Estimates, from a fitted model

Columns: ML-estimated band gap [eV]; ML-estimated bulk modulus K [GPa]
Ag$_2$TaMnKSe$_6$ = 1.29 28.6
HfMgN$_2$ = 2.58 193
Re$_2$CaO$_8$ = 4.07 26.5
InAgCdSe$_3$ = 1.51 47.2
YSeO$_3$F = 4.87 60
Sr$_2$ScGaTe$_5$ = 1.01 34.1
KAs2Cl3O13 = 5.49 20.6
TiNaPO$_5$ = 3.49 87
BiPTe$_3$ = 0.36 33.9
CuMgNdSe3 = 1.87 56
Li$_{1.99}$Tl$_{0.01}$ZnGeSe$_4$ = 2.07 40.6
PdPrSrS$_3$ = 1.54 63
Al$_{0.5}$Ga$_{0.5}$Sb = 1.20 57
Mn$_3$N$_7$ = 2.19 66
MgC$_{0.06}$Si$_{0.94}$N$_2$ = 5.59 180
LaAgRb$_2$Cl$_6$ = 4.85 23.1